Machine-learning estimates, not calculations

## Mg(0001) in contact with NaCl(001)
ML-estimated r2SCAN+rVV10 results
remark: this method failed a lab check: a work of adhesion's change between two substrates
W_sep: 0.2 J/m^2

## SrPd5(11-21) [P6/mmm] on top of Ta2Te3(20-1) [C2/m]
ML-estimated r2SCAN+rVV10 results
W_sep: 1.4 J/m^2

## HfSi(001) [Pnma] on top of TiTe2(0001) [P-3m1]
ML-estimated r2SCAN+rVV10 results
W_sep: 1.2 J/m^2

## Nb3Sn(110) [Pm-3n] on top of Ca(100) [Fm-3m]
ML-estimated r2SCAN+rVV10 results
W_sep: 2 J/m^2

## P-3m1 CaMg2As2(10-11) on R-3m TlSbTe2(0001)
ML-estimated r2SCAN+rVV10 results
W_sep: 0.4 J/m^2

## TaSb2(001) [C2/m] on top of TaB2(10-11) [P6/mmm]
ML-estimated r2SCAN+rVV10 results
W_sep: 2.8 J/m^2

## YCu5(10-10) [P6/mmm] on top of Ba3Nb2O8(0001) [R-3m]
ML-estimated r2SCAN+rVV10 results
remark: this method failed a lab check: work of separation
W_sep: 1 J/m^2

## Pm-3m ScAl3(100) on P4/mmm FePd(001)
ML-estimated r2SCAN+rVV10 results
W_sep: 4.3 J/m^2

## Cd(0001) in contact with polar orthorhombic hafnia-type ZrO2(110)
ML-estimated r2SCAN+rVV10 results
remark: this method failed a lab check: a work of adhesion's change between two substrates
W_sep: 0.7 J/m^2

## TiH2(112) [I4/mmm] on top of TmNiSb(110) [F-43m]
ML-estimated r2SCAN+rVV10 results
remark: this method failed a lab check: work of separation
W_sep: 2.2 J/m^2

## Pb(111) on ThO2(111) (fluorite structure)
ML-estimated r2SCAN+rVV10 results
remark: this method failed a lab check: a work of adhesion's change between two substrates
W_sep: 0.4 J/m^2

## I-4 Ni3P(110) on P6222 TaGe2(0001)
ML-estimated r2SCAN+rVV10 results
W_sep: 2.8 J/m^2